Estimated by a model fitted to DFT

ruthenium aluminide (110) coating on tellurium dioxide (101) / estimated r2SCAN+rVV10 (remark: this method failed a lab check: a work of adhesion's change between two substrates) / ideal work of separation: 1.3 J/m²
Ta5N6(0001) [P63/mcm] deposited on beryllium oxide (0001)A [P63mc] / estimated r2SCAN+rVV10 (remark: this method failed a lab check: work of separation) / ideal work of separation: 4.1 J/m²
tin(110) [I41/amd] deposited on FeNi3(111) [Pm-3m] / estimated r2SCAN+rVV10 / ideal work of separation: 2.7 J/m²
indium(101) coating on palladium silicide (11−21) / estimated r2SCAN+rVV10 (remark: this method has passed no lab check, and failed one on pairs that react) / ideal work of separation: 1.8 J/m²
P-3m1 Ti2O(0001) on P41212 SiO2(101) / estimated r2SCAN+rVV10 (remark: this method failed a lab check: work of separation) / ideal work of separation: 3.5 J/m²
Pnma Ir2Si(010) on Pnma Ca2Ge(011) / estimated r2SCAN+rVV10 (remark: this method failed a lab check: work of separation) / ideal work of separation: 2.4 J/m²
NdPt2(110) [Fd-3m] deposited on YNiSb(110) [F-43m] / estimated r2SCAN+rVV10 (remark: this method failed a lab check: work of separation) / ideal work of separation: 2.6 J/m²
tantalum hemicarbide (0001) [P-3m1] deposited on HfIr3(111) [Pm-3m] / estimated r2SCAN+rVV10 / ideal work of separation: 6.1 J/m²